compound; symmetry; system; method; close anti-site pair energy [eV]
trigonal IrInSrSe6; P-31c, trigonal; one strontium and one indium atom with their lattice sites swapped, charge: 0; ML-r²SCAN; 1.2